Estimated by a model fitted to DFT

ML-estimated HSE06 run on θ-Al2O3, Cd-on-Al substitution next to the Mg-on-Al substitution (remark: shallow levels aren't counted) finished: (+1/0) level measured from the valence band maximum = 0.28 eV
ML-predicted HSE06 run on monoclinic ZrO2, substitutional Ga on the O site and the Cu_i defect side by side (remark: shallow levels aren't counted) finished: +1/0 ionization level above the VBM = 2.96 eV
ML-HSE06 run on c-Si, interstitial Fe as a nearest neighbour of interstitial Si (remark: shallow levels aren't counted) finished: transition level above valence band (+1/0) = 0.44 eV
ML-predicted HSE06 run on bulk hexagonal BN, La_B-Si_B complex (remark: shallow levels aren't counted) finished: ε(+2/+1) above the valence band maximum = 0.56 eV
estimated HSE06 run on ferroelectric orthorhombic HfO2, O_i defect with one Mn atom in an interstitial position as its nearest neighbour (remark: shallow levels aren't counted) finished: transition level for -3/-4 relative to the VBM = 5.78 eV
surrogate HSE06 run on bixbyite In2O3 (Ia-3), Ti occupying one In site directly beside the S_O substitutional defect (remark: shallow levels aren't counted) finished: ε(+7/+5) above the valence band maximum = 0.53 eV
ML-estimated HSE06 run on rutile SnO2 (P42/mnm), F_i-Li_i complex (remark: shallow levels aren't counted) finished: position of the +1/0 level above the VBM = 0.54 eV
ML-predicted HSE06 run on wurtzite AlN, H_i-N_i complex (remark: shallow levels aren't counted) finished: energy of the -2/-4 transition above the valence band top = 5.58 eV
surrogate HSE06 run on α-quartz SiO2, nearest-neighbor pair of P at a Si site and a K atom occupying a Si site (remark: shallow levels aren't counted) finished: position of the -1/-2 level above the VBM = 3.14 eV
ML-estimated HSE06 run on HfZrO4 (Pc), Ga_Hf substitutional defect in the first coordination shell of the Sb-on-Zr substitution, an ordered alloy (remark: shallow levels aren't counted) finished: (-2/-4) level measured from the valence band maximum = 5.38 eV
ML-estimated HSE06 run on litharge-type SnO, nearest-neighbor pair of a H atom at an interstitial site and Cd substituting for Sn (remark: shallow levels aren't counted) finished: energy of the +1/-1 transition above the valence band top = 0.14 eV
ML-HSE06 run on rhombohedral LaAlO3, extra Be atom between lattice sites as a nearest neighbour of a single P atom replacing O (remark: shallow levels aren't counted) finished: position of the +7/+5 level above the VBM = 1.13 eV
ML-estimated HSE06 run on monoclinic Ga2O3, Mo_Ga substitution beside Al on the Ga site (remark: shallow levels aren't counted) finished: thermodynamic +2/+1 level above the valence band = 2.04 eV
ML-estimated HSE06 run on 2H-WS2, Cl on S's site next to Sn on W's site (remark: shallow levels aren't counted) finished: thermodynamic 0/-1 level above the valence band = 0.03 eV
surrogate HSE06 run on 2H-WSe2 (P63/mmc), first-neighbour pair formed by one O atom in an interstitial position and the Be-on-W substitution (remark: shallow levels aren't counted) finished: transition level above valence band (0/-1) = 0.57 eV
surrogate HSE06 run on 4H-SiC, nearest-neighbor pair of interstitial lithium and a beryllium atom at an interstitial site (remark: shallow levels aren't counted) finished: energy of the +3/+1 transition above the valence band top = 1.35 eV